Surrogate-model predictions

With surrogate HSE, we obtain for the (Fe_Al–N_i) defect complex in wurtzite AlN (remark: shallow levels aren't counted) a (0/-) defect level above the top of the valence band of 2.89 eV. With ML-estimated HSE, we obtain for the (N_O–Ni_i) defect complex in monoclinic HfO2 (remark: shallow levels aren't counted) a (3+/2+) defect level above the top of the valence band of 1 eV. Calculations on B on Cu's site next to Na on Cu's site in Cu2O (space group Pn-3m) with ML-estimated HSE yield an association energy (isolated defects minus complex) for (B_Cu-Na_Cu)⁰ formed from B_Cu⁰ + Na_Cu⁰ of 0.3 eV. With ML-HSE, we obtain for Cd at the In position next to vanadium in an interstitial position in zinc-blende InP (space group F-43m) an association energy (isolated defects minus complex) for neutral defects of 1.85 eV. With estimated HSE, we obtain for the (Mn_i–O_i) defect complex in Si-I an association energy (isolated defects minus complex) for (Mn_i-O_i)²⁺ formed from Mn_i²⁺ + O_i⁰ of 0.62 eV. With surrogate HSE, we obtain for the (Be_Si–O_i) defect complex in zinc-blende SiGe (space group F-43m) (chemically ordered alloy) (remark: shallow levels aren't counted) a (0/2-) defect level below the bottom of the conduction band of 1.04 eV. With estimated HSE, we obtain for La on B's site next to S on N's site in BN (space group F-43m) an association energy (isolated defects minus complex) for Fermi level at the valence band maximum of -0.54 eV. With ML-HSE, we obtain for B on Zn's site next to interstitial H in zinc-blende ZnS (space group F-43m) (remark: shallow levels aren't counted) a (2+/0) defect level above the top of the valence band of 1.48 eV. Calculations on the (B_Si–Li_Si) defect complex in zircon-type ZrSiO4 with ML-estimated HSE yield an association energy (isolated defects minus complex) for Fermi level in the middle of the gap of -0.79 eV. Calculations on the (Ag_Ga–N_i) defect complex in wurtzite GaN with surrogate HSE (remark: shallow levels aren't counted) yield a (0/-) defect level above the top of the valence band of 1.6 eV. Calculations on the (Ca_Si–C_i) defect complex in β-Si3N4 with ML-predicted HSE yield an association energy (isolated defects minus complex) for (Ca_Si-C_i)⁻ formed from Ca_Si²⁻ + C_i⁺ of 2.16 eV. Calculations on Ta_i migration in monoclinic Ga2O3 (space group C2/m) (β-phase, q=+2) with ML-HSE yield a migration barrier of 1.29 eV. Calculations on B at the Zn position next to vanadium in an interstitial position in monoclinic InGaZnO4 (space group P2/m) (chemically ordered alloy) with surrogate HSE yield an association energy (isolated defects minus complex) for (B_Zn-vanadium_i)²⁺ formed from B_Zn⁺ + vanadium_i⁺ of 0.57 eV. Calculations on the (Ca_Si–V_C) defect complex in 4H-SiC with surrogate HSE (remark: shallow levels aren't counted) yield a (2+/+) defect level above the top of the valence band of 0.16 eV. Calculations on the (V_O–C_i) defect complex in B1 MgO with estimated HSE yield an association energy (isolated defects minus complex) for (V_O-C_i)²⁻ formed from V_O⁰ + C_i²⁻ of 1.55 eV. Calculations on Cl migration by the interstitial mechanism in Sc2O3 (space group Ia-3) (bixbyite, charge +3) with surrogate r²SCAN yield a migration barrier of 2.04 eV. With ML-estimated HSE, we obtain for the (C_Ti–Fe_Ti) defect complex in rutile TiO2 (space group P42/mnm) an association energy (isolated defects minus complex) for (C_Ti-Fe_Ti)²⁻ formed from C_Ti⁰ + Fe_Ti²⁻ of 0.36 eV. Calculations on Ag_i migration in tetragonal ZrO2 (space group P42/nmc) (tetragonal, q=+2) with ML-estimated r²SCAN yield a migration barrier of 1.82 eV. With estimated HSE, we obtain for the (In_Zn–N_i) defect complex in B4 ZnO an association energy (isolated defects minus complex) for (In_Zn-N_i)⁰ formed from In_Zn⁺ + N_i⁻ of 0.79 eV. With estimated HSE, we obtain for Mo on Y's site next to interstitial N in cubic Y2O3 (space group Ia-3) an association energy (isolated defects minus complex) for (Mo_Y-N_i)⁺ formed from Mo_Y⁺ + N_i⁰ of 1.45 eV. With estimated HSE, we obtain for As_i migration in monoclinic Al2O3 (space group C2/m) (θ-phase, q=+5) a migration barrier of 2.21 eV. With ML-estimated HSE, we obtain for Al on Sn's site next to interstitial Cr in alpha-SnO (space group P4/nmm) (remark: shallow levels aren't counted) a (2+/+) defect level above the top of the valence band of 0.29 eV. With surrogate HSE, we obtain for the (Ba_Si–Co_i) defect complex in orthorhombic Si2N2O (space group Cmc21) an association energy (isolated defects minus complex) for (Ba_Si-Co_i)⁺ formed from Ba_Si⁰ + Co_i⁺ of 1.87 eV. With surrogate HSE, we obtain for the (Lu_Ga–Co_i) defect complex in zinc-blende GaAs (space group F-43m) an association energy (isolated defects minus complex) for neutral defects of 0.14 eV.